Estimated by a model fitted to DFT

Calculations on a Zn(0001) coating on polar orthorhombic hafnia-structured ZrO$_2$(210) with estimated r2SCAN+rVV10 (remark: this method failed a lab check: a work of adhesion's change between two substrates) yield a work of separation of 0.8 J/m².
Calculations on P42/mnm SnO2(110) on Fm-3m CdO(100) with estimated r2SCAN+rVV10 yield a work of separation of 1.7 J/m².
Calculations on Fd-3m MgCu2(110) on Cmcm ZrTe5(010) with estimated r2SCAN+rVV10 yield a work of separation of 1.2 J/m².
With estimated r2SCAN+rVV10, we obtain for tetragonal Ta$_2$Si(112) on a hexagonal TaS$_2$(0001) substrate a work of separation of 2.6 J/m².
Calculations on Co(0001) on C(111) (diamond structure) with estimated r2SCAN+rVV10 (remark: this method failed its lab check) yield a work of separation of 2.4 J/m².
With estimated r2SCAN+rVV10, we obtain for tetragonal YSi$_2$(001) on a trigonal MgAl$_2$C$_2$(0001) substrate (remark: this method failed a lab check: work of separation) a work of separation of 1.5 J/m².
Calculations on P42/mnm MoO2(100) on Fm-3m MgO(100) with estimated r2SCAN+rVV10 (remark: this method failed a lab check: work of separation) yield a work of separation of 0.7 J/m².
Calculations on trigonal AlPO$_4$(0001) on an ε-GaSe(0001) substrate with estimated r2SCAN+rVV10 yield a work of separation of 0.3 J/m².
Calculations on cubic SrHg(111) on a L12 HfIr$_3$(111) substrate with estimated r2SCAN+rVV10 yield a work of separation of 2.7 J/m².
With estimated r2SCAN+rVV10, we obtain for orthorhombic Pt$_2$Ge$_3$(201) on a rock-salt LaBi(100) substrate a work of separation of 1.4 J/m².
With estimated r2SCAN+rVV10, we obtain for P-43m Cu3TaTe4(100) on Pm-3m K3OI(100) a work of separation of 1 J/m².
With estimated r2SCAN+rVV10, we obtain for a K(110) coating on polar orthorhombic hafnia-structured ZrO$_2$(110) (remark: this method failed a lab check: a work of adhesion's change between two substrates) a work of separation of 0.6 J/m².